Compound, Space group, Theory, ε_2^inter(0.5 eV)
Ba2Pt7GaP3, I-4m2, ML-r2SCAN, 36.6
Pd7SbAs2, I4/mmm, ML-r2SCAN, 72
BaNi7Pt5, Fm-3m, ML-r2SCAN, 109
YCr3Rh4, Pmmm, ML-r2SCAN, 91